Surrogate-model predictions

Formula, Case, Functional, Remark, Transition level above valence band (+1/-1) [eV]
α-quartz SiO2, nearest-neighbor pair of a Be atom at an interstitial site and substitutional N on the O sublattice, ML-predicted HSE06, shallow levels aren't counted, 6.66